# Predictions of a model fitted to DFT for known or invented materials (not calculations)

With ML-DD-RSH-CAM, we obtain for O vacancy in MnSnO3 in Pnma (remark: further charges may be stable) a transition level above valence band (+1/0) of 2.61 eV.
With ML-HSE06, we obtain for Si vacancy in Ca3Si8P14 in P21/c (remark: further charges may be stable) a transition level above valence band (+1/0) of 0.16 eV.
With ML-r2SCAN+rVV10 with HSE06 band edges, we obtain for the point defect Cl_S in rhombohedral Rb3SbS3 in R3m (remark: further charges may be stable) a transition level above valence band (+1/0) of 1.75 eV.
With ML-r2SCAN+rVV10 with HSE06 band edges, we obtain for interstitial Te in Cd4TeS3 in Pmn21 (remark: further charges may be stable) a transition level above valence band (+1/0) of 0.64 eV.
Calculations on the point defect F_Se in monoclinic AsSe2 in C2 with ML-HSE06 (remark: further charges may be stable) yield a transition level above valence band (+1/0) of 1.01 eV.
Calculations on the point defect C_H in triclinic C6H8N2O3 in P-1 with ML-HSE06 (remark: further charges may be stable) yield a transition level above valence band (+1/0) of 1.95 eV.
With ML-HSE06, we obtain for the point defect Zr_Sc in orthorhombic yttrium scandium selenide (Y3ScSe6) in Cmc21 (remark: further charges may be stable) a transition level above valence band (+1/0) of 1.84 eV.
Calculations on the point defect Au_Li in tetragonal Li2AlBS4 in I-4 with ML-DD-RSH-CAM (remark: further charges may be stable) yield a transition level above valence band (+1/0) of 1.49 eV.
With ML-DD-RSH-CAM, we obtain for the point defect H_i in orthorhombic thorium tungsten oxide (Th2WO6) in Pmn21 (remark: further charges may be stable) a transition level above valence band (+1/0) of 1.75 eV.
With ML-HSE06, we obtain for the point defect S_P in monoclinic rhodium diphosphide in P21/c (remark: further charges may be stable) a transition level above valence band (+1/0) of 0.76 eV.
Calculations on the point defect Sr_Tl in monoclinic NaCe2Tl6In5Cu2Se16 in C2/c with ML-r2SCAN with HSE06 band edges (remark: further charges may be stable) yield a transition level above valence band (+1/0) of 1.28 eV.
Calculations on the point defect In_Mg in cubic magnesium selenide in Fm-3m with ML-r2SCAN with HSE06 band edges (remark: further charges may be stable) yield a transition level above valence band (+1/0) of 1.94 eV.
With ML-HSE06, we obtain for the point defect Se_Li in tetragonal lithium thulium zirconium selenide (LiTmZrSe4) in P4122 (remark: further charges may be stable; 4f levels left out) a transition level above valence band (+1/0) of 1.04 eV.
Calculations on the point defect Si_Al in Ca3Al2Ge3O12 garnet with ML-HSE06 (remark: further charges may be stable) yield a transition level above valence band (+1/0) of 5.39 eV.
With ML-DD-RSH-CAM, we obtain for interstitial H in Pr2Fe2O3Se2 in Pmn21 (remark: further charges may be stable; 4f levels left out) a transition level above valence band (+1/0) of 1.58 eV.
Calculations on the point defect v_Ir in monoclinic rubidium silver iridium fluoride (RbAgIrF6) in C2 with ML-DD-RSH-CAM (remark: further charges may be stable) yield a transition level above valence band (+1/0) of 1.76 eV.
Calculations on As on O's site in BiOCl in P4/nmm with ML-HSE06 (remark: further charges may be stable) yield a transition level above valence band (+1/0) of 2.18 eV.
Calculations on the point defect Fe_W in monoclinic tungsten trioxide in P21/m with ML-HSE06 (remark: further charges may be stable) yield a transition level above valence band (+1/0) of 0.46 eV.
Calculations on the point defect O_Ta in rhombohedral lithium tantalum niobium selenide (Li2TaNbSe6) in R3 with ML-DD-RSH-CAM (remark: further charges may be stable) yield a transition level above valence band (+1/0) of 0.38 eV.
Calculations on Eu at the Sc position in ZnSc2S4 thiospinel with ML-DD-RSH-CAM (remark: further charges may be stable) yield a transition level above valence band (+1/0) of 0.11 eV.
With ML-HSE06, we obtain for the point defect Nb_Ti in tetragonal strontium titanium nitride (SrTiN2) in P4/nmm (remark: further charges may be stable) a transition level above valence band (+1/0) of 2.02 eV.
Calculations on the point defect Ni_Ga in orthorhombic sodium lithium gallium phosphide (Na2LiGaP2) in Ibam with ML-HSE06 (remark: further charges may be stable) yield a transition level above valence band (+1/0) of 0.01 eV.
Calculations on the point defect v_In in triclinic indium aluminum oxide (InAl3O6) in P-1 with ML-r2SCAN with HSE06 band edges (remark: further charges may be stable) yield a transition level above valence band (+1/0) of 1.11 eV.
With ML-HSE06, we obtain for the point defect v_N in cubic scandium nitride in Fm-3m (remark: further charges may be stable) a transition level above valence band (+1/0) of 0.91 eV.